These calculated values have been blurred a little, so none is exact

{"formula": "alpha-quartz SiO2", "case": "gallium–gallium complex (GaSi–GaSi)", "xc": "approximate HSE06 hybrid DFT", "remark": "the host may rearrange around Ga_Si–Ga_Si(+1)", "association energy for Ga_Si⁰ + Ga_Si⁺ -> (Ga_Si-Ga_Si)⁺ (energy cost of separating the pair) [eV]": 1.14}
{"formula": "wurtzite ZnO", "case": "indium–indium complex (InZn–InZn)", "xc": "approximate HSE06 hybrid DFT", "association energy for Fermi level at the conduction band minimum (energy cost of separating the pair) [eV]": -0.25}
{"formula": "α-Al2O3", "case": "hafnium–hydrogen complex (Hf_Al–H_i)", "xc": "approximate HSE06 hybrid DFT", "association energy for Hf_Al⁺ + H_i⁺ -> (Hf_Al-H_i)²⁺ (energy cost of separating the pair) [eV]": -0.42}
{"formula": "C", "sg": "Fd-3m", "case": "Mg on C's site next to a vacancy of C", "xc": "approximate HSE06 hybrid DFT", "association energy for Fermi level in the middle of the gap (energy cost of separating the pair) [eV]": 8.16}
{"formula": "monoclinic HfO2", "sg": "P21/c", "case": "Sr on Hf's site next to W on Hf's site", "xc": "approximate HSE06 hybrid DFT", "trap depth Ec − Et (2−/−) [eV]": 1.85}
{"formula": "HfZrO4", "sg": "Pc", "case": "lanthanum–magnesium complex (LaZr–MgHf), atomically ordered alloy", "xc": "approximate HSE06 hybrid DFT", "remark": "the host may rearrange around La_Zr–Mg_Hf(+2); the host may rearrange around La_Zr(+1); the host may rearrange around Mg_Hf(+1); a lower state of Mg_Hf(+1) may be missing", "association energy for La_Zr⁺ + Mg_Hf⁺ -> (La_Zr-Mg_Hf)²⁺ (energy cost of separating the pair) [eV]": 1.15}
{"formula": "Si", "sg": "Fd-3m", "case": "interstitial tin diffusion, diamond-cubic, net charge 0", "xc": "approximate r2SCAN meta-GGA", "remark": "In r2SCAN a form with the displaced host atom further from the guest, or the host further rearranged, lies up to 0.1 eV below the lowest compact form", "3D migration barrier [eV]": 0.4}
{"formula": "Ga2O3", "sg": "C2/m", "case": "Cr migration by the interstitial mechanism, β-phase, charge +3, unpaired electrons: 3", "xc": "approximate r2SCAN meta-GGA", "remark": "In r2SCAN a form with the displaced host atom further from the guest, or the host further rearranged, lies up to 0.3 eV below the lowest compact form; By the program's test, r2SCAN's top is a crossing of two electronic states, and not a smooth saddle", "Em along [0 0 1] [eV]": 1.57}